Calculated results with some random noise added

We ran approximate HSE06 on the Hf-on-La substitution directly beside the Al_La substitutional defect in A-type La2O3 (remark: the host may rearrange around Al_La–Hf_La(+2)) and found that its thermodynamic charge transition level (+2/+1) from the valence band is 0.25 eV.

When a vacant O site and the O vacancy on neighbouring sites in α-Al2O3 in R-3c is calculated with approximate HSE06, the location of ε(+1/0) above the valence band edge is 4.46 eV.

We ran approximate HSE06 on the F_O-V_Ge pair in rutile GeO2 (remark: F_O–v_Ge can rearrange into a lower defect) and found that its -2/-3 charge-state transition energy above the VBM is 1.62 eV.

We ran approximate HSE06 on a nearest-neighbor pair of a Mg_Hf substitution and carbon replacing an oxygen atom in polar orthorhombic HfO2 and found that its E(+1/-1) − E_VBM is 3.82 eV.

We ran approximate HSE06 on the V_Sb defect adjacent to substitutional Be on the Ga site in zinc-blende GaSb in F-43m and found that its energy of the +2/0 transition above the valence band top is 0.63 eV.

We ran approximate HSE06 on Cu occupying one Zn site next to the Al-on-Zn substitution in wurtzite ZnO and found that its position of the +1/0 level above the VBM is 2.38 eV.

When interstitial Li in α-quartz SiO2 is calculated with approximate HSE06 (remark: the host may rearrange around Li_i(-1)), the thermodynamic charge transition level (+1/-1) from the valence band is 6.65 eV.

When the La_Zr-Y_Zr pair in ZrSiO4 in I41/amd is calculated with approximate HSE06 (remark: a lower state of La_Zr–Y_Zr(+1) may be missing), the ε(+1/0) referenced to the valence band edge is 0.37 eV.

When the first-neighbour pair formed by one N atom in place of a host Ge atom and substitutional Sn on the Ge site in diamond-cubic Ge in Fd-3m is calculated with approximate HSE06, the +1/0 level, VBM-referenced is -0.26 eV.

We ran approximate HSE06 on As replacing a N atom next to a vacant N site in wurtzite GaN and found that its transition level above valence band (+3/+1) is 0.55 eV.

We ran approximate HSE06 on N at an O site paired with a missing O atom in HfZrO4 in Pc (an ordered alloy) (remark: a level of N_O–v_O may be missing) and found that its ε(+1/0) − E_V is 4.32 eV.

We ran approximate HSE06 on the first-neighbour pair formed by the Al_Ti substitutional defect and a single O vacancy in tetragonal SrTiO3 (remark: sensitive to the host's soft mode; the perfect host can distort, which the reference lacks) and found that its transition level for +2/+1 relative to the VBM is 0.54 eV.